All results below come from a machine-learned surrogate that estimates what the named method would give; none is a calculation or measurement. Some random noise has been added.

For RhSi on SiGe(001) with a single W interstitial at the interface (remark: an idealized interface), the estimated r2SCAN best-site segregation energy is -2.36 eV.
The estimated r2SCAN result for the energy of segregation (dopant at the optimal interface site minus dopant in the semiconductor) of the Rh2Si/SiGe(001) interface with the B_i defect (remark: an idealized interface) is -3.5 eV.
If estimated r2SCAN is used for a substitutional B atom at an interface site in the Y5Ge3/Si(001) stack (remark: an idealized interface), the resulting segregation energy (negative when the best interface site is more stable than a site inside the semiconductor) is -0.93 eV.
Note that the estimated r2SCAN energy of segregation (dopant at the optimal interface site minus dopant in the semiconductor) for the B_i defect at an interface site in the Ti2Cu3 (relaxed from COD 1525232)/Si(001) stack (remark: an idealized interface) is -4.6 eV.
For the dopant segregation energy of C at a site normally held by Si sitting between the TiAl2 (relaxed from COD 1528043) film and the Si(111) surface (remark: an idealized interface), estimated r2SCAN yields -1.7 eV.
System: the Pt_i defect at the boundary between Si(110) and a film of GdSi2 (ThSi2 type) (remark: an idealized interface); functional: estimated r2SCAN; interfacial dopant segregation energy: -3.4 eV.
System: the Zr5Ge3/Si(111) interface with substitutional Se (remark: an idealized interface); functional: estimated r2SCAN; interfacial dopant segregation energy: -2.4 eV.
In the case of a single Cr interstitial in the interfacial region of Ir2Si/Ge(110) (remark: an idealized interface), the segregation energy (energy change on moving the dopant from inside the semiconductor to its most stable interface site) from estimated r2SCAN is about -2.7 eV.
